crystal, space group, method, result
TaV2NiAu2, Cm, ML-r2SCAN, compressional wave velocity 4.34 km s⁻¹
Y4Al6Ir2Pt3, C2/c, ML-r2SCAN, real part of the dielectric function at 633 nm -1.7
KLi3Mo2O8, P-1, ML-HSE06, birefringence 0.023
BeZn7Se8, F-43m, ML-r2SCAN, maximum phonon gap 178 cm-1
Ni2Sn6Te6Se3, Pm, ML-r2SCAN+rVV10, worst-axis ρ_0λ 105 ×10⁻¹⁶ Ω m²
CaLa2Sb9, P4/mmm, ML-r2SCAN+rVV10, bulk/shear modulus ratio 2.94
SnPt6Sb, P4/mmm, ML-r2SCAN, imaginary part of the dielectric constant due to interband transitions at 0.75 eV 18.4
KAg3Br6, P1, ML-r2SCAN+rVV10, density of states at the Fermi level 0.301 per eV per atom